Estimates, from a fitted model

Columns: ML-estimated band gap [eV]; ML-estimated mean atomic volume [Å³]; ML-estimated thermal conductivity κ [W/(m K)]; ML-estimated Debye temperature [K]
monoclinic Ti0.75Zr0.25As2O7 [No. 14] = 3.6, 13.60, 3.40, 450
cubic Rb2KCrCl6 [No. 225] = 2.7, 28.8, 0.80, 200
Cu6Si6S24H12 = 3.2, 17.58, 2.08, 310
monoclinic K1.6Rb0.4V4Zn3O14 [No. 4] = 2.6, 14.80, 1.50, 340
Ba2MgV2O8 = 3.5, 14.55, 2.23, 380
Sn0.82V0.18S2 = 1.5, 22.6, 1.88, 240
hexagonal Er3Zn0.1Mg0.4GeS7 [No. 173] = 2.6, 20.8, 1.12, 290
RbI0.9Br0.1 = 5.7, 48.2, 1.49, 110
AsS4B [Ibam] = 2.6, 22.1, 4.53, 230
K3MoClO4 = 4.6, 20.6, 1.43, 240
CsTb0.6Er1.4Ag3Te5 = 1.2, 30.9, 0.439, 160
MgZr0.18Ti0.82O3 = 3.8, 10.28, 3.72, 680
SrTi0.02Ru1.98O6 = 0.35, 13.46, 5.9, 340
Cs19Zr4Hg7H19C4Se19 = 2.0, 26.4, 0.450, 140
Cd0.99Ni0.01O = 2.4, 12.91, 7.2, 340
Ga0.78Sb1.22Te0.015 = 0.63, 27.8, 3.64, 240
Fe2As2O7 = 2.6, 12.18, 3.82, 420
CaPC2O8.95Mn0.05 = 4.9, 15.20, 3.69, 360
Yb2Cr2NiHgS8 = 0.9, 19.57, 1.14, 260
CsSn0.89Ge0.11Br3 = 1.8, 38.3, 0.466, 140
Na0.77Li0.23AsSe2 = 1.7, 24.9, 0.78, 190
Mn2Br2O = 4.2, 21.7, 1.88, 200
Cs2CoSe2 = 2.1, 35.2, 0.84, 130
Cu2.1Zn1.02As0.77Sn0.08Si0.12S4 = 1.9, 18.99, 1.77, 330
BaHf0.6Fe0.4O3 = 2.1, 13.95, 3.18, 430
Ga4SnSe6.93Te0.07 = 2.5, 26.4, 0.94, 210
EuCdSiS4 = 2.6, 23.4, 1.39, 260
Pr1.6Y0.4O3 = 4.5, 16.25, 2.56, 380
Rb2CuSi3O8 = 3.4, 15.27, 2.71, 380
Cd3Sb1.04P0.96 = 0.22, 25.6, 1.34, 180
SnTeO [P4/nmm] = 0.8, 22.5, 3.39, 200
Ga1.72Sb0.28Te0.03 = 0.73, 22.3, 10.1, 240